GaSb0.1875As0.8125/Al0.8125Ga0.1875As0.25Sb0.75, strained to GaAs (001) by ML-HSE06 + spin-orbit coupling (remark: this method failed a lab check) => electron barrier from the first layer into the second 0.05 eV
AlN/Al0.625In0.375N, strained to ZnO (0001) by ML-HSE06 + spin-orbit coupling (remark: this method failed a lab check) => electron barrier from the first layer into the second -1.56 eV
GaAs/Al0.625Ga0.375As0.625P0.375 on GaAs0.75Sb0.25(110) by ML-HSE06 + spin-orbit coupling (remark: this method failed a lab check) => electron barrier from the first layer into the second 0.42 eV
Si0.75Ge0.15625Sn0.09375/Si0.03125Ge0.96875 on GaAs(001) by ML-HSE06 + spin-orbit coupling (remark: this method failed a lab check) => electron barrier from the first layer into the second 0.38 eV
Al0.9375Ga0.0625P0.25Sb0.75/AlSb0.3125As0.6875, strained to InP (110) by ML-HSE06 + spin-orbit coupling (remark: this method failed a lab check) => electron barrier from the first layer into the second 0.10 eV
In0.5Ga0.5As0.5P0.5/GaAs on GaAs(110) by ML-HSE06 + spin-orbit coupling (remark: this method failed a lab check) => electron barrier from the first layer into the second 0.05 eV
Mg0.6875Zn0.3125Se/GaP0.875Sb0.125, strained to In0.25Al0.75As (001) by ML-HSE06 + spin-orbit coupling (remark: this method failed a lab check) => electron barrier from the first layer into the second -0.29 eV
InAs/In0.5Al0.5As0.75Sb0.25, strained to AlP (001) by ML-HSE06 + spin-orbit coupling (remark: this method failed a lab check) => electron barrier from the first layer into the second 0.51 eV
Ga0.125In0.875P/Al0.0625In0.9375As, strained to GaAs (001) by ML-HSE06 + spin-orbit coupling (remark: this method failed a lab check) => electron barrier from the first layer into the second -0.40 eV
Ga0.75In0.25Sb/Al0.9375In0.0625Sb, strained to GaSb (001) by ML-HSE06 + spin-orbit coupling (remark: this method failed a lab check) => electron barrier from the first layer into the second 0.55 eV
Ga0.25In0.75As/Ga0.1875In0.8125P, strained to GaSb (001) by ML-HSE06 + spin-orbit coupling (remark: this method failed a lab check) => electron barrier from the first layer into the second 0.47 eV
In0.1875Al0.5625Ga0.25Sb/InP0.6875As0.3125, strained to InAs0.1875P0.8125 (001) by ML-HSE06 + spin-orbit coupling (remark: this method failed a lab check) => electron barrier from the first layer into the second -0.78 eV
GaN/In0.0625Al0.625Ga0.3125N, strained to AlN (0001) by ML-HSE06 + spin-orbit coupling (remark: this method failed a lab check) => electron barrier from the first layer into the second 0.49 eV
GaAs0.25P0.75/MgS on AlP(110) by ML-HSE06 + spin-orbit coupling (remark: this method failed a lab check) => electron barrier from the first layer into the second 0.10 eV
GaSb0.6875As0.3125/Al0.1875In0.8125As, strained to InP (001) by ML-HSE06 + spin-orbit coupling (remark: this method failed a lab check) => electron barrier from the first layer into the second -0.49 eV
In0.1875Al0.0625Ga0.75As/In0.625Al0.25Ga0.125As0.25P0.75, strained to GaAs (110) by ML-HSE06 + spin-orbit coupling (remark: this method failed a lab check) => electron barrier from the first layer into the second 0.23 eV
Ga0.375Al0.625As/Hg0.1875Zn0.5625Cd0.125Mg0.125Se, strained to InP (001) by ML-HSE06 + spin-orbit coupling (remark: this method failed a lab check) => electron barrier from the first layer into the second -0.66 eV
In0.125Al0.25Ga0.625N/Ga0.875In0.125N, strained to GaN (0001) by ML-HSE06 + spin-orbit coupling (remark: this method failed a lab check) => electron barrier from the first layer into the second -0.27 eV
Ga0.625Al0.375As/AlAs, strained to Ge (110) by ML-HSE06 + spin-orbit coupling (remark: this method failed a lab check) => electron barrier from the first layer into the second -0.22 eV
Hg0.375Zn0.625S0.625Se0.375/AlP0.75As0.25, strained to GaAs (110) by ML-HSE06 + spin-orbit coupling (remark: this method failed a lab check) => electron barrier from the first layer into the second 0.65 eV
In0.3125Ga0.6875As0.375Sb0.625/Al0.9375Ga0.0625As0.0625Sb0.9375, strained to InAs (001) by ML-HSE06 + spin-orbit coupling (remark: this method failed a lab check) => electron barrier from the first layer into the second 0.86 eV
In0.125Al0.4375Ga0.4375Sb/In0.4375Al0.5625As0.5Sb0.5, strained to InAs (110) by ML-HSE06 + spin-orbit coupling (remark: this method failed a lab check) => electron barrier from the first layer into the second -0.30 eV
Ga0.3125Al0.6875As/GaSb, strained to In0.375Al0.625P (001) by ML-HSE06 + spin-orbit coupling (remark: this method failed a lab check) => electron barrier from the first layer into the second -0.09 eV
Cd0.875Hg0.125Te/Cd0.4375Hg0.5625Te, strained to Cd0.375Mg0.625Te (001) by ML-HSE06 + spin-orbit coupling (remark: this method failed a lab check) => electron barrier from the first layer into the second -0.51 eV
In0.8125Al0.1875As/In0.3125Ga0.6875As on Hg0.6875Zn0.3125S(001) by ML-HSE06 + spin-orbit coupling (remark: this method failed a lab check) => electron barrier from the first layer into the second 0.01 eV
Ga0.4375In0.5625As/Al0.375Ga0.625As0.0625Sb0.9375, strained to GaAs (001) by ML-HSE06 + spin-orbit coupling (remark: this method failed a lab check) => electron barrier from the first layer into the second 0.54 eV
Ga0.625Al0.375As/Al0.3125Ga0.6875As0.625P0.375, strained to Al0.625Ga0.375As (110) by ML-HSE06 + spin-orbit coupling (remark: this method failed a lab check) => electron barrier from the first layer into the second 0.00 eV
In0.375Ga0.625P/In0.0625Ga0.9375As on GaSb(110) by ML-HSE06 + spin-orbit coupling (remark: this method failed a lab check) => electron barrier from the first layer into the second -0.28 eV
In0.9375Ga0.0625As0.75P0.25/AlSb, strained to GaSb (001) by ML-HSE06 + spin-orbit coupling (remark: this method failed a lab check) => electron barrier from the first layer into the second 1.30 eV
InSb0.375P0.625/Al0.5In0.5As, strained to InP0.9375Sb0.0625 (110) by ML-HSE06 + spin-orbit coupling (remark: this method failed a lab check) => electron barrier from the first layer into the second 0.13 eV
Ga0.3125In0.6875As/Ga0.5625In0.4375Sb, strained to GaSb (001) by ML-HSE06 + spin-orbit coupling (remark: this method failed a lab check) => electron barrier from the first layer into the second 0.78 eV
Al0.9375Ga0.0625As0.25P0.75/AlP on GaP(001) by ML-HSE06 + spin-orbit coupling (remark: this method failed a lab check) => electron barrier from the first layer into the second -0.05 eV